Estimates, from a fitted model

# ML-estimated band gap [electron volts]; ML-estimated nanoindentation hardness [HV]; ML-estimated atomic volume [Å³]; ML-estimated bulk modulus [GPa]
AlP0.9As0.1 2.33 724 21 90
FeCu0.98Co0.02O2 1.33 536 11.4 150
BaZnMo3SO10 2.79 400 16.1 44
Cu2Ge0.99Si0.01Se3 0.86 270 22 66
Zn1.04Ag0.05Si0.31Cu1.98Ge0.66Se4 1.53 320 22 68
HfNa2O3 5.79 470 12.5 90
S0.3O0.7 4.14 180 17.2 7.9
Mo2CoI2O12 2.34 380 13.9 47
C8.9Si0.1H8O 2.62 210 9.8 8
NaNiN0.8O1.2 1.69 330 12.2 65
TeF 1.90 140 22 22
NbBeClF6 4.57 290 16.6 14
Cu0.4Li3.6CdSi2Se6 (C2) 2.23 270 22 39
Pd4Br6O (Imm2) 1.26 160 25 26
PtK2C4O2N4 3.80 170 18.7 15
Ca5SO4 5.18 460 15.9 90